# Surrogate-model predictions for materials that may not exist (not first-principles results)

AlGaN₂(0001) covered by Ag₃Sb was studied in ML-r2SCAN with HSE06 band edges (remark: this method failed a lab check), where its barrier height Φ_Bn equals 1.46 eV.